Ba4MgZn3F16 in P4/nmm
functional: ML-r2SCAN and r2SCAN+rVV10
n_max − n_min: 0.01

C17H16BrNO in P21
functional: ML-r2SCAN and r2SCAN+rVV10
n_max − n_min: 0.24